# Surrogate-model predictions (not first-principles results)

## Rb2Na2PbO4 in No. 12
ML-DFT (r2SCAN) results
formation energy: -1.39 eV/atom

## Nb0.5Zr0.5O1.64N0.41 in contact with InAs
ML-r²SCAN with hybrid band edges results
remark: a learned potential made the glass; this method failed a lab check
electron barrier: 1.80 eV